Machine-learning estimates for real and hypothetical materials (not calculations)

At the ML-r²SCAN with spin–orbit coupling level, Te23H14O in P-1 shows a spin-splitting parameter α of the valence band of 0.000 eV Å. According to ML-r²SCAN with spin–orbit coupling, Cs2VBr6 in Fm-3m has a spin-splitting parameter α of the valence band of 0.000 eV Å. According to ML-r²SCAN with spin–orbit coupling, RbCuGaSb2O8 in Pm has a spin-splitting parameter α of the valence band of 0.066 eV Å. At the ML-r²SCAN with spin–orbit coupling level, Cd4Bi8Se5S9 in Pnma shows a spin-splitting parameter α of the valence band of 0.000 eV Å. According to ML-r²SCAN with spin–orbit coupling, CaTaO2N in I4/mcm has a spin-splitting parameter α of the valence band of 0.000 eV Å. According to ML-r²SCAN with spin–orbit coupling, ZrTiW4O16 in P1 has a spin-splitting parameter α of the valence band of 0.066 eV Å. At the ML-r²SCAN with spin–orbit coupling level, Li3CrO4F in P-43m shows a spin-splitting parameter α of the valence band of 0.004 eV Å. At the ML-r²SCAN with spin–orbit coupling level, SrGe2S5 in Fd-3m shows a spin-splitting parameter α of the valence band of 0.000 eV Å. According to ML-r²SCAN with spin–orbit coupling, Cs4Li2SbAs in P-6m2 has a spin-splitting parameter α of the valence band of 0.107 eV Å. According to ML-r²SCAN with spin–orbit coupling, Na5BrCl4 in I4/m has a spin-splitting parameter α of the valence band of 0.000 eV Å. At the ML-r²SCAN with spin–orbit coupling level, Ca6Te3Se2S in C2/m shows a spin-splitting parameter α of the valence band of 0.000 eV Å. According to ML-r²SCAN with spin–orbit coupling, InGaSe3 in Cmcm has a spin-splitting parameter α of the valence band of 0.000 eV Å. At the ML-r²SCAN with spin–orbit coupling level, K2UAs2O9 in Pmmn shows a spin-splitting parameter α of the valence band of 0.000 eV Å. According to ML-r²SCAN with spin–orbit coupling, C22H26Cl4O4 in P-1 has a spin-splitting parameter α of the valence band of 0.000 eV Å. At the ML-r²SCAN with spin–orbit coupling level, P6H6BClO2 in P21/c shows a spin-splitting parameter α of the valence band of 0.000 eV Å. At the ML-r²SCAN with spin–orbit coupling level, Ba4AsNTe in Cmcm shows a spin-splitting parameter α of the valence band of 0.000 eV Å. At the ML-r²SCAN with spin–orbit coupling level, Cs2CaF2Cl2 in I4/mmm shows a spin-splitting parameter α of the valence band of 0.000 eV Å. According to ML-r²SCAN with spin–orbit coupling, K2Hg3Pb6F26 in Imm2 has a spin-splitting parameter α of the valence band of 0.088 eV Å. At the ML-r²SCAN with spin–orbit coupling level, C5H5ClZnN3O2 in P2_1/c shows a spin-splitting parameter α of the valence band of 0.000 eV Å. According to ML-r²SCAN with spin–orbit coupling, K2RbBaInBr8 in P1 has a spin-splitting parameter α of the valence band of 0.109 eV Å. At the ML-r²SCAN with spin–orbit coupling level, Cs3LaYScTe6 in P1 shows a spin-splitting parameter α of the valence band of 0.081 eV Å. According to ML-r²SCAN with spin–orbit coupling, Mg5Be3Zn2O10 in P3_121 has a spin-splitting parameter α of the valence band of 0.008 eV Å. According to ML-r²SCAN with spin–orbit coupling, C6H5FN2O in P2_1/c has a spin-splitting parameter α of the valence band of 0.000 eV Å. According to ML-r²SCAN with spin–orbit coupling, Na3Li3Th3Te13Os2 in P2_1/c has a spin-splitting parameter α of the valence band of 0.000 eV Å. According to ML-r²SCAN with spin–orbit coupling, SrZnOS in Pnma has a spin-splitting parameter α of the valence band of 0.000 eV Å. At the ML-r²SCAN with spin–orbit coupling level, BaMgUO5 in C2/c shows a spin-splitting parameter α of the valence band of 0.000 eV Å. At the ML-r²SCAN with spin–orbit coupling level, FrGaHP3O10 in P3 shows a spin-splitting parameter α of the valence band of 0.076 eV Å. According to ML-r²SCAN with spin–orbit coupling, C8H22Cl4N2Pb in P2_1/c has a spin-splitting parameter α of the valence band of 0.000 eV Å. At the ML-r²SCAN with spin–orbit coupling level, TlHg3Sb2Cl3 in Pbcm shows a spin-splitting parameter α of the valence band of 0.000 eV Å. At the ML-r²SCAN with spin–orbit coupling level, Ag2PdSnF8 in P-1 shows a spin-splitting parameter α of the valence band of 0.000 eV Å. At the ML-r²SCAN with spin–orbit coupling level, Al2GeCl8 in C2/m shows a spin-splitting parameter α of the valence band of 0.000 eV Å. At the ML-r²SCAN with spin–orbit coupling level, Ag3AsBr2F6 in C2/m shows a spin-splitting parameter α of the valence band of 0.000 eV Å.